Source of all values: a machine-learned model estimating the named method's output, not calculations or measurements. Some random noise has been added.

For Sn(100)/rock salt-type HfC(001) with Cl at a dose of 6.5e14 cm^-2 between film and substrate (remark: not checked against measurements), the ML-predicted r²SCAN impurity-modified work of separation is about 0.5 J/m2.
For reference, the ML-predicted r2SCAN+rVV10 relaxed separation work (lower of the values for leaving the impurity on the film or on the substrate) for the Pt3Sn(111)/rock salt-type TiC(001) interface after the addition of 2.9e14 atoms/cm² of B (remark: this method has passed no lab check, and failed one on pairs that react) is 2.8 J/m2.
In the ML-predicted r²SCAN description of a layer of Pd(111) on a substrate of TiO2(101) (rutile type) with 8.0 atoms/nm² of Cl sandwiched between them (remark: not checked against measurements), the relaxed work of separation (cost per unit area of detaching the film, with the impurity on the more favourable face) is 0.1 J/m2.
In this work, the relaxed adhesion energy (work per area to split the interface, minimized over which surface keeps the impurity) for In(101) on rutile-type RuO2(110) with F at 3.1 atoms per nm² between them (remark: not checked against measurements) at the ML-predicted r²SCAN level is about 1.7 J/m2.
In ML-predicted r²SCAN, the relaxed separation work (lower of the values for leaving the impurity on the film or on the substrate) associated with a film of CuAu(101) on C40-type TaSi2(11-21) with 8.7e14 atoms/cm² of F at the interface (remark: not checked against measurements) is 0.1 J/m2.
Entry for Au(001) on scheelite-type HfGeO4(001) with Ti at a dose of 7.7e14 cm^-2 where the two meet (remark: this method failed a lab check: a work of adhesion's change between two substrates): ML-predicted r2SCAN+rVV10 relaxed adhesion energy (work per area to split the interface, minimized over which surface keeps the impurity) = 2.6 J/m2.
The ML-predicted r2SCAN+rVV10 prediction for the relaxed adhesion energy (work per area to split the interface, minimized over which surface keeps the impurity) of the W(110)/bixbyite-type Sc2O3(110) interface with N at an areal density of 8.8 nm^-2 (remark: this method failed a lab check: a work of adhesion's change between two substrates) is 1.4 J/m2.
Applied to the Sn(100)/W-terminated CuAl2-type W2B(001) interface with 1.3e15 S atoms per square centimetre (remark: not checked against measurements), ML-predicted r²SCAN gives the interfacial work of separation (both surfaces relaxed, impurity retained by the one that binds it more strongly) as 0.19 J/m2.
Based on ML-predicted r2SCAN+rVV10, the film-substrate work of separation (including relaxation, with the impurity remaining on the surface where it is more stable) for a film of CuAu(101) on anti-CdI2-type Nb2C(01-11) with 3/4 ML of Si at the interface (remark: this method has passed no lab check, and failed one on pairs that react) is estimated at about 2.29 J/m2.
The value we adopt for the ML-predicted r²SCAN relaxed separation energy per unit area of ζ-Fe2N-type W2C(101) coated with Ag(111), with 14.1 atoms of B per square nanometre at the boundary (remark: not checked against measurements) is 1.38 J/m2.
The film-substrate work of separation (including relaxation, with the impurity remaining on the surface where it is more stable) that ML-predicted r²SCAN assigns to Ni(111) in contact with rutile-type IrO2(110) across an interface containing 0.53 ML of B (remark: not checked against measurements) is about 3.4 J/m2.
The ML-predicted r2SCAN+rVV10 interfacial work of separation for anti-CdI2-type Ta2C(01-11) covered first with 1.1e15 O atoms per square centimetre and then with Sr(111) (remark: this method has passed no lab check, and failed one on pairs that react) is 2.2 J/m2.
System: the Cu(111)-on-aluminium diboride-type MgB2(10-11) interface carrying 1.3e15 atoms/cm² of B (remark: this method has passed no lab check, and failed one on pairs that react); functional: ML-predicted r2SCAN+rVV10; relaxed work of separation (cost per unit area of detaching the film, with the impurity on the more favourable face): 2.6 J/m2.
ML-predicted r²SCAN puts the impurity-modified work of separation for Cu(111) deposited over C at a coverage of 0.82 ML on Co2Si-type Ni2Si(210) (remark: not checked against measurements) at 1.4 J/m2.
